A fitted model's guesses for materials that may not exist.

crystal; space group; functional; largest atom-resolved magnetic moment [μ_B]
Cu3SrO5; P21/m, no. 11; ML-DFT (r2SCAN); 0.52